Estimates for ideal, clean interfaces

At the ML-predicted r²SCAN+rVV10 level, Fm-3m ThN(100) on Fm-3m LaMg3(110) shows a work per unit area to separate the interface into two free surfaces of 1.46 J m⁻². According to ML-predicted r²SCAN+rVV10, cubic Co$_{2}$MnSi (111) grown on hexagonal Al$_{5}$C$_{3}$N (0001) (remark: this method failed a lab check: work of separation) has a work per unit area to separate the interface into two free surfaces of 2.22 J m⁻². At the ML-predicted r²SCAN+rVV10 level, cubic MgAu (110) grown on D8m W$_{5}$Si$_{3}$ (100) shows a work per unit area to separate the interface into two free surfaces of 2.02 J m⁻². According to ML-predicted r²SCAN+rVV10, cubic SrF$_{2}$ (111) grown on tetragonal Dy$_{2}$O$_{2}$Te (102) has a work per unit area to separate the interface into two free surfaces of 0.74 J m⁻². According to ML-predicted r²SCAN+rVV10, A15 Nb$_{3}$Au (110) grown on orthorhombic Cu$_{2}$GeTe$_{3}$ (010) has a work per unit area to separate the interface into two free surfaces of 2.77 J m⁻². At the ML-predicted r²SCAN+rVV10 level, cubic RbCl (110) grown on ReO3-type UO$_{3}$ (110) shows a work per unit area to separate the interface into two free surfaces of 0.52 J m⁻². According to ML-predicted r²SCAN+rVV10, tetragonal BaO$_{2}$ (001) grown on tetragonal K$_{2}$UO$_{4}$ (001) has a work per unit area to separate the interface into two free surfaces of 0.35 J m⁻². At the ML-predicted r²SCAN+rVV10 level, Imma BaAg2(121) on I4/mmm HfH2(101) shows a work per unit area to separate the interface into two free surfaces of 1.22 J m⁻². According to ML-predicted r²SCAN+rVV10, orthorhombic ZrPtGe (001) grown on hexagonal Pm (0001) has a work per unit area to separate the interface into two free surfaces of 3.25 J m⁻². At the ML-predicted r²SCAN+rVV10 level, cubic ZnS (100) grown on tetragonal Ga$_{2}$AsP (001) [zincblende (100)] shows a work per unit area to separate the interface into two free surfaces of 1.19 J m⁻². According to ML-predicted r²SCAN+rVV10, tetragonal VNi$_{3}$ (001) grown on tetragonal Nb$_{4}$N$_{5}$ (001) has a work per unit area to separate the interface into two free surfaces of 3.18 J m⁻². According to ML-predicted r²SCAN+rVV10, monoclinic Pt$_{5}$Se$_{4}$ (001) grown on tetragonal Mn$_{2}$Au (001) has a work per unit area to separate the interface into two free surfaces of 2.26 J m⁻². At the ML-predicted r²SCAN+rVV10 level, H-phase Ti$_{2}$AlN (0001) grown on γ-Ni (111) shows a work per unit area to separate the interface into two free surfaces of 5.71 J m⁻². According to ML-predicted r²SCAN+rVV10, Al3Sc(111) on NaF(110) (rock salt structure) (remark: this method failed a lab check: a work of adhesion's change between two substrates) has a reversible work per unit area to separate the interface into two free surfaces of 0.66 J m⁻². At the ML-predicted r²SCAN+rVV10 level, tetragonal Cr$_{5}$B$_{3}$ (101) grown on β-DyH$_{2}$ (110) shows a work per unit area to separate the interface into two free surfaces of 2.99 J m⁻². According to ML-predicted r²SCAN+rVV10, α-Co$_{2}$Si (001) grown on cubic Lu$_{2}$Ti$_{2}$O$_{7}$ (110) (remark: this method failed a lab check: work of separation) has a work per unit area to separate the interface into two free surfaces of 1.63 J m⁻². At the ML-predicted r²SCAN+rVV10 level, Fm-3m PmPo(100) on Fm-3m LaTe(100) shows a work per unit area to separate the interface into two free surfaces of 1.33 J m⁻². At the ML-predicted r²SCAN+rVV10 level, orthorhombic OsP$_{2}$ (101) grown on tetragonal SnF$_{4}$ (001) shows a work per unit area to separate the interface into two free surfaces of 0.61 J m⁻². According to ML-predicted r²SCAN+rVV10, bct In (101) grown on cubic BP (111)A (remark: this method failed a lab check: work of separation) has a work per unit area to separate the interface into two free surfaces of 1.53 J m⁻². According to ML-predicted r²SCAN+rVV10, t-HfO$_{2}$ (001) grown on tetragonal CaHI (001) has a work per unit area to separate the interface into two free surfaces of 0.24 J m⁻². According to ML-predicted r²SCAN+rVV10, orthorhombic NiSi (001) grown on hexagonal PdTe (10$\bar{1}$1) has a work per unit area to separate the interface into two free surfaces of 2.06 J m⁻². According to ML-predicted r²SCAN+rVV10, cubic Rb$_{2}$Se (110) grown on tetragonal CuBSe$_{2}$ (101) has a work per unit area to separate the interface into two free surfaces of 0.75 J m⁻². According to ML-predicted r²SCAN+rVV10, cubic NiMnSb (111) grown on hexagonal MoS$_{2}$ (0001) (remark: this method failed a lab check: work of separation) has a work per unit area to separate the interface into two free surfaces of 1.12 J m⁻². According to ML-predicted r²SCAN+rVV10, Mo (110) in contact with NbSi$_{2}$ (0001) (remark: this method has passed no lab check, and failed one on pairs that react) has a reversible work per unit area to separate the interface into two free surfaces of 4.68 J m⁻².